Surrogate-model predictions

According to surrogate r2SCAN, interstitial C [-2] in ZnTe (F-43m) (zinc-blende) has a migration barrier of 0.78 eV.
According to ML-estimated r2SCAN, the Zr interstitial with charge 0 in SiC (3C) has an energy barrier for diffusion (excluding formation) of 1.72 eV.
At the ML-predicted HSE06 level, Be in interstitial configuration carrying total charge +2 in Sc2O3 (Ia-3) (bixbyite) shows a migration energy of 1.9 eV.
At the ML-estimated r2SCAN level, the +2 state of Te on the O site paired with a O vacancy in HfO2 (Pca21) (polar orthorhombic) shows a kinetic barrier to long-range diffusion of 2.27 eV.
At the ML-estimated DFT-r2SCAN level, vanadium interstitial migration in HfSiO4 (I41/amd) (zircon-type, charge state +3) shows a migration barrier of 0.79 eV.
At the ML-r2SCAN level, hafnium migration by the interstitial mechanism in Y2O3 (Ia-3) (bixbyite, charge +4) shows a hopping barrier for long-range diffusion of 2.06 eV.
At the surrogate r2SCAN level, interstitial Co [+3] in La2O3 (P-3m1) (hexagonal) shows a hopping barrier for long-range diffusion of 1.42 eV.
According to ML-predicted HSE06, the 0 state of interstitial Ta in ZnSe (zinc-blende) has a diffusion barrier of 1.21 eV.
According to ML-predicted r2SCAN, Ru(N) diffusing via V(N) in TaN (WC-type) has a migration enthalpy of 4.9 eV.
According to ML-r2SCAN, Si_Cd with a neighbouring V_Cd carrying total charge -2 in CdTe (F-43m) (zinc-blende) has a rate-limiting migration barrier of 1.75 eV.
At the estimated r2SCAN level, interstitial As atoms in charge state +3 in wurtzite BeO shows a rate-limiting migration barrier of 2.33 eV.
At the estimated r2SCAN level, palladium migration by the interstitial mechanism in Si (Fd-3m) (diamond-cubic, charge +1) shows a migration barrier of 0.25 eV.
According to ML-estimated r2SCAN, diffusing Co interstitials carrying total charge +3 in GeO2 (P42/mnm) (rutile) has a migration energy of 2.33 eV.
According to ML-r2SCAN, Y on Rh moving with a neighbouring V_Rh in fcc Rh has a migration barrier of 2.07 eV.
According to ML-r2SCAN, vanadium migration by the vacancy mechanism in Nb (Im-3m) (bcc, on Nb's site, paired with a vacancy of Nb) has a migration barrier of 1.09 eV.
According to ML-HSE06, the +2 state of Ni_i in SrTiO3 (I4/mcm) (tetragonal) has an energy barrier for diffusion (excluding formation) of 1.98 eV.
According to ML-r2SCAN, La interstitial carrying total charge +1 in zinc-blende AlAs has a hopping barrier for long-range diffusion of 1.6 eV.
According to ML-estimated r2SCAN, Sc(i), q = +3 in ZrO2 (P21/c) (monoclinic) has a migration barrier of 2.34 eV.
At the ML-estimated r2SCAN level, Ag hopping via vacancies in GaN (P63mc) (wurtzite, on Ga's site, paired with a vacancy of Ga, charge -5) shows a migration barrier of 2.12 eV.
At the ML-r2SCAN level, Zr_i in the 0 charge state in β-Si3N4 shows a rate-limiting migration barrier of 0.65 eV.
At the surrogate HSE06 level, interstitial arsenic diffusion in CaF2 (Fm-3m) (fluorite-type, charge +3) shows a migration barrier of 2.03 eV.
According to ML-estimated r2SCAN, Cd_int in charge state 0 in Cu2O (Pn-3m) (cuprite) has a migration barrier of 0.44 eV.
According to ML-estimated HSE06, the interstitial In atom in charge state +1 in SnO2 (rutile) has a diffusion barrier of 0.57 eV.
According to surrogate r2SCAN, interstitially diffusing As carrying total charge +5 in YOF (rhombohedral) has a kinetic barrier to long-range diffusion of 2.44 eV.
At the surrogate HSE06 level, B_Zn with a neighbouring V_Zn in charge state -1 in ZnO (wurtzite) shows a migration energy of 2.08 eV.
At the surrogate HSE06 level, Cd on the B site paired with a B vacancy in charge state +2 in zinc-blende BAs shows a migration barrier of 3.6 eV.
At the ML-HSE06 level, Ga interstitial, q = +3 in LiTaO3 (rhombohedral) shows a hopping barrier for long-range diffusion of 1.93 eV.
At the ML-HSE06 level, Al-site Nb with an adjacent Al vacancy, q = -1 in Al2O3 (corundum) shows a migration barrier of 2.74 eV.
According to ML-estimated r2SCAN, mobile interstitial As, q = -1 in ZnS (zinc-blende) has a kinetic barrier to long-range diffusion of 0.76 eV.
According to ML-predicted r2SCAN, the 0 state of interstitial Ni in rutile TiO2 has a diffusion barrier of 0.56 eV.
According to estimated r2SCAN, the +1 state of H_int in In2O3 (Ia-3) (bixbyite) has a migration barrier of 0.98 eV.
According to estimated HSE06, Be_int [0] in SiGe (F-43m) (ordered zinc-blende) has an activation energy for migration of 0.64 eV.